Predictions of a model fitted to DFT

When monolayer WS2 on Nb2CS2 is calculated with ML-r2SCAN+rVV10 with HSE06 band edges (remark: this method failed a lab check), the electron barrier is 1.76 eV. When Ta (111)/1L PdSe2 is calculated with ML-r2SCAN+rVV10 with HSE06 band edges (remark: this method failed a lab check), the electron barrier is 1.33 eV. We ran ML-r2SCAN+rVV10 with HSE06 band edges on HfN (100)/1L MoSe2 (remark: this method failed a lab check) and found that its electron barrier is 0.45 eV. We ran ML-r2SCAN+rVV10 with HSE06 band edges on Sb (01-12)/1L phosphorene (remark: this method failed a lab check) and found that its electron barrier is 0.50 eV. When TiC (100)/1L BiOCl is calculated with ML-r2SCAN+rVV10 with HSE06 band edges (remark: this method failed a lab check), the electron barrier is -0.08 eV. When RuO2 (110)/1L WSe2 is calculated with ML-r2SCAN+rVV10 with HSE06 band edges (remark: this method failed a lab check), the electron barrier is 1.63 eV. When Mo (111)/1L ZrS3 is calculated with ML-r2SCAN+rVV10 with HSE06 band edges (remark: this method failed a lab check), the electron barrier is 0.03 eV. We ran ML-r2SCAN+rVV10 with HSE06 band edges on Ta (111)/1L HfS2 (remark: this method failed a lab check) and found that its electron barrier is 0.45 eV. We ran ML-r2SCAN+rVV10 with HSE06 band edges on monolayer GaSe on Ta(111) (remark: this method failed a lab check) and found that its electron barrier is 1.78 eV. We ran ML-r2SCAN+rVV10 with HSE06 band edges on ZrN (100)/1L GaSe (remark: this method failed a lab check) and found that its electron barrier is 0.47 eV. We ran ML-r2SCAN+rVV10 with HSE06 band edges on Ru (10-11)/1L WSSe (S side down) (remark: this method failed a lab check) and found that its electron barrier is 0.74 eV. When monolayer MoSe2 on Cu(100) is calculated with ML-r2SCAN+rVV10 with HSE06 band edges (remark: this method failed a lab check), the electron barrier is 0.67 eV. We ran ML-r2SCAN+rVV10 with HSE06 band edges on W (100)/1L SnO (remark: this method failed a lab check) and found that its electron barrier is 2.01 eV. We ran ML-r2SCAN+rVV10 with HSE06 band edges on monolayer SnSe2 on In(001) (remark: this method failed a lab check) and found that its electron barrier is 0.05 eV. When Cu (100)/1L PdSe2 is calculated with ML-r2SCAN+rVV10 with HSE06 band edges (remark: this method failed a lab check), the electron barrier is 0.89 eV. When ZrN (100)/1L PtS2 is calculated with ML-r2SCAN+rVV10 with HSE06 band edges (remark: this method failed a lab check), the electron barrier is 0.90 eV.